compound, symmetry, method, result
Rb2SrW2O8, R-3m, ML-r2SCAN shifted to the HSE06 gap, ordinary index n_o at 589 nm (E ⊥ c) 1.80
Sm2FeIr3, R-3m, ML-r²SCAN, lowest Drude plasma frequency 2.83 eV